Estimated by a model fitted to DFT

Cu(001) in contact with AlF3(10−10) (rhombohedral trifluoride type)
functional: ML-predicted r2SCAN+rVV10
remark: this method failed a lab check: a work of adhesion's change between two substrates
W_sep: 0.26 J m⁻²